Surrogate-model predictions

{"formula": "cubic Ca3BiN (100)/rock-salt CdO (100) interface", "xc": "ML-r2SCAN+rVV10", "interfacial work of separation [J/m²]": 1.3}
{"formula": "tetragonal FePt (001)/fcc Al (110) interface", "xc": "ML-r2SCAN+rVV10", "interfacial work of separation [J/m²]": 4.9}
{"formula": "N-terminated Ti3AlN (111)/Li (110) interface", "xc": "ML-r2SCAN+rVV10", "remark": "this method has passed no lab check, and failed one on pairs that react", "interfacial work of separation [J/m²]": 2.1}
{"formula": "F-43m TaRuSb(100) on P4mm BaTiO3(100)", "xc": "ML-r2SCAN+rVV10", "interfacial work of separation [J/m²]": 1.7}
{"formula": "C2/m Ca3V2O8(201) on R-3m Sr3P2O8(01-15)", "xc": "ML-r2SCAN+rVV10", "interfacial work of separation [J/m²]": 1.7}
{"formula": "chalcopyrite CuAlTe2 (001)/hexagonal BN (0001) interface", "xc": "ML-r2SCAN+rVV10", "interfacial work of separation [J/m²]": 0.2}
{"formula": "orthorhombic SrCaGe (001)/monoclinic InTaO4 (010) interface", "xc": "ML-r2SCAN+rVV10", "interfacial work of separation [J/m²]": 1.6}
{"formula": "trigonal HfTe2 (0001)/fcc Au (110) interface", "xc": "ML-r2SCAN+rVV10", "interfacial work of separation [J/m²]": 0.9}
{"formula": "cubic ScPd3 (111)/L12 Ni3Si (111) interface", "xc": "ML-r2SCAN+rVV10", "interfacial work of separation [J/m²]": 3.6}
{"formula": "Al-terminated AlB2 (0001)/Ir (111) interface", "xc": "ML-r2SCAN+rVV10", "remark": "this method has passed no lab check, and failed one on pairs that react", "interfacial work of separation [J/m²]": 5.1}
{"formula": "rutile-type TiO2 (100)/Ir (111) interface", "xc": "ML-r2SCAN+rVV10", "remark": "this method failed a lab check: a work of adhesion's change between two substrates", "interfacial work of separation [J/m²]": 1}
{"formula": "hexagonal ZnO (11-20)/Ruddlesden-Popper Ca3Ti2O7 (110) interface", "xc": "ML-r2SCAN+rVV10", "interfacial work of separation [J/m²]": 1.6}
{"formula": "P6/mmm TaB2(0001) on I41md NbAs(001)", "xc": "ML-r2SCAN+rVV10", "interfacial work of separation [J/m²]": 5}
{"formula": "F-43m AlAs(100) on I41/a BaWO4(001)", "xc": "ML-r2SCAN+rVV10", "interfacial work of separation [J/m²]": 1.2}
{"formula": "cubic YPt3 (100)/hexagonal Zr (10-11) interface", "xc": "ML-r2SCAN+rVV10", "interfacial work of separation [J/m²]": 5.6}
{"formula": "hexagonal LiPd (0001)/hexagonal ZnS (10-10) interface", "xc": "ML-r2SCAN+rVV10", "remark": "this method failed a lab check: work of separation", "interfacial work of separation [J/m²]": 1.3}
{"formula": "rhombohedral RbTmO2 (10-14)/monoclinic BiO2 (111) interface", "xc": "ML-r2SCAN+rVV10", "interfacial work of separation [J/m²]": 1.5}
{"formula": "orthorhombic Cu3Sn (100)/hexagonal BaNiO3 (10-10) interface", "xc": "ML-r2SCAN+rVV10", "remark": "this method failed a lab check: work of separation", "interfacial work of separation [J/m²]": 0.8}
{"formula": "cubic Nb3Sn (110)/hexagonal Ti5Si3 (10-11) interface", "xc": "ML-r2SCAN+rVV10", "interfacial work of separation [J/m²]": 4.5}
{"formula": "trigonal TiSe2 (0001)/hexagonal BaAg5 (10-10) interface", "xc": "ML-r2SCAN+rVV10", "interfacial work of separation [J/m²]": 1.3}
{"formula": "cubic C (111)/β-TeO3 (10-11) interface", "xc": "ML-r2SCAN+rVV10", "interfacial work of separation [J/m²]": 4.2}
{"formula": "ZrSiO4 (101)/K (110) interface", "xc": "ML-r2SCAN+rVV10", "remark": "this method failed a lab check: a work of adhesion's change between two substrates", "interfacial work of separation [J/m²]": 0.9}
{"formula": "hexagonal YB2 (10-11)/trigonal SnS2 (0001) interface", "xc": "ML-r2SCAN+rVV10", "remark": "this method failed a lab check: work of separation", "interfacial work of separation [J/m²]": 2.2}
{"formula": "hexagonal YGa2 (0001)/γ′-Cu3Al (021) interface", "xc": "ML-r2SCAN+rVV10", "interfacial work of separation [J/m²]": 2.7}
{"formula": "Au(111) on B-ended ScB2(11−21) (aluminium diboride structure)", "xc": "ML-r2SCAN+rVV10", "remark": "this method has passed no lab check, and failed one on pairs that react", "interfacial work of separation [J/m²]": 2.9}
{"formula": "Ta-terminated Ta2N (10−11)/Pb (001) interface", "xc": "ML-r2SCAN+rVV10", "remark": "this method has passed no lab check, and failed one on pairs that react", "interfacial work of separation [J/m²]": 2.7}
{"formula": "P42/mnm SnO2(110) on I-42d AgInSe2(101)", "xc": "ML-r2SCAN+rVV10", "interfacial work of separation [J/m²]": 1.1}
{"formula": "orthorhombic CoB (001)/rhombohedral InF3 (0001) interface", "xc": "ML-r2SCAN+rVV10", "remark": "this method failed a lab check: work of separation", "interfacial work of separation [J/m²]": 1.3}
{"formula": "hexagonal Hf (0001)/orthorhombic LaOS (110) interface", "xc": "ML-r2SCAN+rVV10", "remark": "this method failed a lab check: work of separation", "interfacial work of separation [J/m²]": 2.5}
{"formula": "ε-TaN-type TaN (11−20)/AgMg (110) interface", "xc": "ML-r2SCAN+rVV10", "remark": "this method has passed no lab check, and failed one on pairs that react", "interfacial work of separation [J/m²]": 1.6}
{"formula": "P2/c Lu2WO6(100) on F-43m BN(110)", "xc": "ML-r2SCAN+rVV10", "interfacial work of separation [J/m²]": 1}
{"formula": "cubic ScSb (100)/rhombohedral Ba3Nb2O8 (01-12) interface", "xc": "ML-r2SCAN+rVV10", "remark": "this method failed a lab check: work of separation", "interfacial work of separation [J/m²]": 0.9}